A fitted model's guesses for possibly hypothetical materials (not first-principles results).

ML-HSE06 with spin–orbit coupling run on tin/In₀.₃₁₂₅Ga₀.₆₈₇₅P₀.₉₃₇₅Sb₀.₀₆₂₅ heterostructure, coherently strained to (110)-oriented Ge (remark: this method failed a lab check) finished: ΔEv (first layer relative to the second layer) = 0.90 eV
ML-HSE06 with spin–orbit coupling run on Mg₀.₅₆₂₅Cd₀.₄₃₇₅Te/CdSe₀.₅₆₂₅Te₀.₄₃₇₅ heterostructure, coherently strained to (001)-oriented Cd₀.₁₂₅Mg₀.₈₇₅Te (remark: this method failed a lab check) finished: ΔEv (first layer relative to the second layer) = -0.14 eV
ML-HSE06 with spin–orbit coupling run on GaAs₀.₀₆₂₅Sb₀.₉₃₇₅/In₀.₅Al₀.₅As₀.₉₃₇₅Sb₀.₀₆₂₅ heterostructure, coherently strained to (110)-oriented Hg₀.₃₁₂₅Mg₀.₆₈₇₅Se (remark: this method failed a lab check) finished: ΔEv (first layer relative to the second layer) = 0.85 eV
ML-HSE06 with spin–orbit coupling run on GaAs₀.₇₅P₀.₂₅/AlP₀.₈₁₂₅Sb₀.₁₈₇₅ heterostructure, coherently strained to (110)-oriented GaAs (remark: this method failed a lab check) finished: ΔEv (first layer relative to the second layer) = 0.38 eV
ML-HSE06 with spin–orbit coupling run on gallium antimonide/gallium arsenide heterostructure, coherently strained to (001)-oriented AlSb (remark: this method failed a lab check) finished: ΔEv (first layer relative to the second layer) = 0.18 eV
ML-HSE06 with spin–orbit coupling run on GaSb/In0.125Al0.875Sb on Al0.625Ga0.375Sb(001) (remark: this method failed a lab check) finished: ΔEv (first layer relative to the second layer) = 0.38 eV
ML-HSE06 with spin–orbit coupling run on GaAs0.6875Sb0.3125/Co on ZnSe(001) (remark: this method failed a lab check) finished: ΔEv (first layer relative to the second layer) = 0.83 eV
ML-HSE06 with spin–orbit coupling run on In0.875Ga0.125As/In0.5Al0.5P on InP(001) (remark: this method failed a lab check) finished: ΔEv (first layer relative to the second layer) = 0.65 eV
ML-HSE06 with spin–orbit coupling run on ZnS₀.₁₂₅Te₀.₈₇₅/Al₀.₅₆₂₅Ga₀.₄₃₇₅Sb heterostructure, coherently strained to (001)-oriented GaSb (remark: this method failed a lab check) finished: ΔEv (first layer relative to the second layer) = -0.55 eV
ML-HSE06 with spin–orbit coupling run on In₀.₁₂₅Ga₀.₈₇₅As₀.₁₂₅Sb₀.₈₇₅/AlAs₀.₈₁₂₅Sb₀.₁₈₇₅ heterostructure, coherently strained to (001)-oriented GaAs₀.₆₂₅Sb₀.₃₇₅ (remark: this method failed a lab check) finished: ΔEv (first layer relative to the second layer) = 1.17 eV
ML-HSE06 with spin–orbit coupling run on germanium/Si₀.₉₆₈₇₅Ge₀.₀₃₁₂₅ heterostructure, coherently strained to (001)-oriented Si₀.₂₅Ge₀.₇₅ (remark: this method failed a lab check) finished: ΔEv (first layer relative to the second layer) = 0.64 eV
ML-HSE06 with spin–orbit coupling run on Al0.1875Ga0.8125As/Al0.3125Ga0.6875As on AlAs0.5P0.5(001) (remark: this method failed a lab check) finished: ΔEv (first layer relative to the second layer) = 0.07 eV
ML-HSE06 with spin–orbit coupling run on In₀.₀₆₂₅Ga₀.₉₃₇₅As/In₀.₁₈₇₅Ga₀.₈₁₂₅Sb heterostructure, coherently strained to (110)-oriented GaAs (remark: this method failed a lab check) finished: ΔEv (first layer relative to the second layer) = -1.22 eV
ML-HSE06 with spin–orbit coupling run on In0.125Al0.875As/Al0.125Ga0.875N on Al0.1875Ga0.8125N(0001) (remark: this method failed a lab check) finished: ΔEv (first layer relative to the second layer) = 0.74 eV
ML-HSE06 with spin–orbit coupling run on aluminum nitride/In₀.₁₂₅Al₀.₇₅Ga₀.₁₂₅N heterostructure, coherently strained to (0001)-oriented GaN (remark: this method failed a lab check) finished: ΔEv (first layer relative to the second layer) = -0.14 eV
ML-HSE06 with spin–orbit coupling run on Al₀.₈₁₂₅Ga₀.₁₈₇₅Sb/In₀.₂₅Al₀.₄₃₇₅Ga₀.₃₁₂₅Sb heterostructure, coherently strained to (110)-oriented GaSb (remark: this method failed a lab check) finished: ΔEv (first layer relative to the second layer) = -0.26 eV